props['Ca0.28Sr0.72TiGeO5']['ML-estimated band gap'] = '2.18 eV'
props['Sr6HfO8']['ML-estimated bulk modulus'] = '110 GPa'
props['In1.8Cr0.2HgSe4']['ML-estimated band gap'] = '1.28 eV'
props['Mg(InGe)2']['ML-estimated v_T'] = '2.17 mm/μs'
props['Na4BeGe2Se7']['ML-estimated band gap'] = '2.31 eV'
props['Tm3BS3O3']['ML-estimated band gap'] = '2.79 eV'
props['RbHgCl3']['ML-estimated refractive index'] = '1.8'
props['H3BN2 (P42/mnm)']['ML-estimated c-axis lattice constant'] = '4.104 Å'